Estimated by a model fitted to DFT

We ran surrogate r2SCAN+rVV10 on P6/mmm SrAg5(0001) on Pm-3m SrMg(111) and found that its work of separation is 1.87 J m⁻².
We ran surrogate r2SCAN+rVV10 on R-3m Sr3P2O8(01-12) on Cmc21 Y3GaO6(110) and found that its work of separation is 1.6 J m⁻².